# Approximate values from a learned model for real and hypothetical materials (not first-principles results)

Compound  Symmetry  Method  Formation energy from the elements [eV per atom]
Cd3Cl8Sn  R-3m, No. 166  ML-r²SCAN+rVV10  -1.33